Estimates, from a fitted model

# ML-estimated enthalpy of formation [eV per atom]; ML-estimated Debye θ [K]; ML-estimated highest optical phonon frequency [meV]; ML-estimated bulk modulus [GPa]; ML-estimated thermal conductivity [W/(cm K)]
Ag7S6Sb (P213, cubic) is -0.17 159 41.9 42.3 0.00270
TiPd2 is -0.58 298 27.9 167 0.247
Ho2Mn3O9 is -2.72 530 88.8 192 0.0346
AuBr4Cs is -0.88 97.2 31.7 10.7 0.00391
BePt is -0.71 356 61.0 229 0.67
SrFe0.98Tm0.02O2.979 is -2.31 502 69.1 146 0.054
Ag2FeSe4Ti is -0.56 171 36.4 45.9 0.0061
As3Rh5 is -0.50 307 37.2 185 0.088